{"formula": "ZnNiSiO₄", "sg": "#62", "xc": "ML-r2SCAN+U and HSE06", "highest polar LO phonon frequency [cm⁻¹]": 1063}
{"formula": "lanthanum titanium tungsten oxide La₂Ti₂W₃O₁₃", "sg": "#5", "xc": "ML-hybrid DFT (HSE06)", "predicted electronic band gap Eg with SOC included [eV]": 1.71}
{"formula": "Ta₄C₂Ga", "sg": "#194", "xc": "ML-DFT (PBEsol)", "net spin moment [Bohr magnetons per atom]": 0.000}
{"formula": "Ta₄₂Te₃Mo₆PbS₁₄", "sg": "#156", "xc": "ML-DFT (r2SCAN)", "remark": "probably metallic, and in good metals electrons carry most of the heat", "minimum lattice contribution to the thermal conductivity [W/mK]": 0.647}
{"formula": "CaScBO4", "sg": "P21/m", "xc": "ML-DFT (r2SCAN)", "predicted smallest direct band-gap energy Eg,dir [eV]": 4.33}
{"formula": "PtFe2Sr3", "sg": "Cmmm", "xc": "ML-DFT (r2SCAN)", "product of resistivity and mean free path [×10⁻¹⁶ Ω m²]": 33.7}
{"formula": "BeGaAsTe", "sg": "#31", "case": "at 300 K", "xc": "ML-r2SCAN+rVV10", "heat-capacity-weighted anharmonic phonon linewidth as a percentage of frequency": 0.30}
{"formula": "SnGeS3O", "sg": "Cmc21", "xc": "ML-r2SCAN+rVV10 and r2SCAN", "Fröhlich coupling constant α for electrons": 1.00}
{"formula": "K₃CaHAs₂O₈", "sg": "#12", "xc": "ML-DFT (r2SCAN)", "second-order elastic constant C66 [GPa]": 27.5}
{"formula": "LaRhZn", "sg": "P213", "xc": "ML-DFT (r2SCAN)", "phonon contribution to the Helmholtz free energy (T = 50 K) [meV/atom]": 19.0}
{"formula": "WTeSe", "sg": "#8", "xc": "ML-r2SCAN+rVV10", "cohesive energy of the solid [eV atom⁻¹]": 4.92}
{"formula": "Y3Rh4Ga2Si2", "sg": "Immm", "xc": "ML-DFT (r2SCAN)", "optical absorption per unit volume of a small spherical particle in water between 400 and 700 nm [μm²/μm³]": 17.3}